| crystal | symmetry | system | method | remark | result |
|---|---|---|---|---|---|
| triclinic Ga7 Ge8 La1 O28 | #1 | - | ML-r2SCAN | - | incompressibility 118 GPa |
| Bi (0001)/β-NaFeO2-type MgSiN₂ (100) | - | - | ML-r2SCAN+rVV10 | this method failed a lab check | work of separation 0.62 J/m² |
| tetragonal Al3 Pb3 Sc1 | #99 | - | ML-r2SCAN | - | formation energy -0.05 eV per atom |
| crystalline HfTiC2 on amorphous HfSiO4 | - | - | ML-r2SCAN | a learned potential made the glass; this method failed a lab check | metal gate effective work function 4.87 eV |
| BaZnOSe | P3m1 | - | ML-r2SCAN | without LO-TO splitting | top zone-centre optical mode 577 cm⁻¹ |
| cubic Cu1 Ga2 Pd1 | #225 | - | ML-r2SCAN | - | estimated energy band gap 0.00 eV |
| orthorhombic Cd1 P2 Po2(1 3 0) surface | #36 | - | an ML model of the study of adsorption in HSE06 (starting from r2SCAN's structures) | - | oxygen adsorption energy calculated with the HSE06 hybrid functional 0.59 eV |
| cubic Rh₂P (100) deposited on cubic Th (111) | - | - | ML-r2SCAN+rVV10 | this method failed a lab check | work of separation 4.89 J/m² |
| cubic Co1 Ni9 Y10 | #225 | neutral Co monovacancy, under cobalt-rich conditions | ML-r2SCAN | - | formation enthalpy 0.43 eV |
| interface of In₀.₃₇₅Al₀.₅₆₂₅Ga₀.₀₆₂₅P with SiGe (53.125% Ge) (substrate: Zn₀.₆₈₇₅Cd₀.₃₁₂₅Se(001)) | - | - | ML-HSE06 with spin–orbit coupling | this method failed a lab check | CBO (second layer relative to the first layer) -0.29 eV |
| amorphous HfO₂-WO₃-Al₂O₃ (molar ratio 76.7:19.7:3.6) | - | - | ML-r2SCAN | a learned potential made the glass | total dielectric constant (electronic + ionic) 16.1 |
| trigonal Cr1 Cs2 I6 Li1 | #164 | - | ML-r2SCAN+U+rVV10 | - | effective mass of electrons 2.76 m0 |
| Zn3WN4 | Pmn21 | O on N's site | ML-HSE06 | further charges may be stable | charge-state transition level (+1/0) referenced to the VBM 3.25 eV |
| CoAl (110)/antifluorite-type Li₂O (111) | - | - | ML-r2SCAN+rVV10 with HSE06 band edges | - | electron injection barrier 5.33 eV |
| double-layer Sb₂TeSe₂ | - | - | ML-r2SCAN+rVV10 | this method failed a lab check | work of separation 0.311 J/m² |
| Ca2Mg15Zn15Si16 | P1 | - | ML-r2SCAN | - | incompressibility 69 GPa |
| monoclinic Cl1 H3 K1 O3 P1 | #14 | - | ML-r2SCAN | - | hole effective mass mh* 14.2 m0 |
| monoclinic Gd11 O24 Y5 | #4 | - | ML-r2SCAN | - | formation energy -3.77 eV per atom |
| orthorhombic Ir1 Rh1 Sc2 | #65 | - | ML-r2SCAN | - | estimated energy band gap 0.00 eV |
| tetragonal Al2 Pd1 Y6(1 1 1) surface | #136 | - | ML-r2SCAN | - | vacuum work function 3.11 eV |
| orthorhombic cobalt diphosphide (CoP₂) | #61 | Ge on the P site | ML-r2SCAN+rVV10 with HSE06 band edges | further charges may be stable | charge-state transition level (+1/0) referenced to the VBM 0.12 eV |
| rhombohedral Al2 I5 Ru1 | #166 | - | ML-r2SCAN+U | - | estimated energy band gap 0.51 eV |
| Bi (0001)/rock salt-type NaCl (001) | - | - | ML-r2SCAN+rVV10 with HSE06 band edges | - | electron injection barrier 3.16 eV |
| LiIn3O5 | Pna21 | - | ML-r2SCAN | - | ε_inf 4.22 |
| tetragonal Ba1 Nd2 S4(1 0 0) surface | #122 | - | ML-r2SCAN | 4f levels left out | ionization potential 4.83 eV |
| R-3m NaInSe2(10-14) on Pm-3m HoMg(110) | - | - | ML-r2SCAN+rVV10 | this method failed a lab check | work of separation 1.97 J/m² |
| monoclinic Al3 Fe7 | #12 | - | ML-r2SCAN | - | estimated energy band gap 0.00 eV |
| cubic Be1 Ir2 Ti1 | #225 | - | ML-r2SCAN | - | incompressibility 267 GPa |
| P63/mmc Ti(0001) on F-43m BP(110) | - | - | ML-r2SCAN+rVV10 with HSE06 band edges | this method failed a lab check | electron injection barrier 1.03 eV |
| amorphous Al₀.₄₄Si₀.₃Sc₀.₂₆O₀.₆₆N₀.₆₆ | - | - | ML-r2SCAN | a learned potential made the glass | total dielectric constant (electronic + ionic) 12.0 |
| Pd/diamond (110) | - | - | ML-r2SCAN with HSE06 band edges | this method failed a lab check | electron injection barrier 3.97 eV |
| C6H6F4N2O3 | P21 | - | ML-r2SCAN+rVV10, quasi-harmonic to first order | - | direction-averaged linear expansion coefficient αL(300 K) computed with the r2SCAN functional 23.4 ×10⁻⁶ K⁻¹ |